PbSc4Hf2O12 (P-1), interstitial H
functional: ML-DD-RSH-CAM
remark: further charges may be stable
transition level above valence band (+1/0): 4.00 eV